Surrogate-model predictions

crystal	symmetry	case	theory	migration barrier [eV]
CdTe	F-43m	W migration by the interstitial mechanism, zinc-blende, charge +3	ML-HSE06	1.33
3C-silicon carbide	F-43m	interstitial Mo diffusion, +2 charge state	ML-estimated r2SCAN	2.41